Estimated by a model fitted to DFT

When Rh$_2$S$_3$(100) with a Mo$_2$N(001) overlayer is calculated with ML-predicted r2SCAN+rVV10 (remark: this method failed a lab check: work of separation), the work of separation is 2.43 J/m².
We ran ML-predicted r2SCAN+rVV10 on P6/mmm LaGa2(10-12) on Pm-3m TiRu(110) and found that its work of separation is 2.95 J/m².
We ran ML-predicted r2SCAN+rVV10 on GaAs(100) with a CuAu(110) overlayer (remark: this method failed a lab check: work of separation) and found that its work of separation is 1.65 J/m².
When CuGaS$_2$(110) with a Sr$_2$GeSe$_4$(010) overlayer is calculated with ML-predicted r2SCAN+rVV10, the work of separation is 0.7 J/m².